Calculated results with some random noise added

{"formula": "zinc(II) oxide", "case": "lithium replacing zinc adjacent to sulfur replacing oxygen", "xc": "approximate hybrid DFT (HSE06)", "remark": "Li_Zn–S_O(+3) has rearranged away from the named sites; Li_Zn–S_O(+3) may not be converged", "(+3/+1) level relative to the valence band maximum [eV]": 0.72}
{"formula": "gallium(III) nitride", "case": "indium replacing gallium adjacent to a vacant gallium site", "xc": "approximate hybrid DFT (HSE06)", "remark": "In_Ga–v_Ga can rearrange into a lower defect", "(-1/-2) level relative to the valence band maximum [eV]": 1.98}
{"formula": "baddeleyite-type hafnium dioxide", "case": "carbon replacing oxygen adjacent to indium replacing hafnium", "xc": "approximate hybrid DFT (HSE06)", "remark": "the host may rearrange around C_O–In_Hf(+2)", "(+3/+2) level relative to the valence band maximum [eV]": 2.77}
{"formula": "β-gallia", "case": "fluorine replacing oxygen adjacent to lithium replacing gallium", "xc": "approximate hybrid DFT (HSE06)", "(+1/0) level relative to the valence band maximum [eV]": 0.88}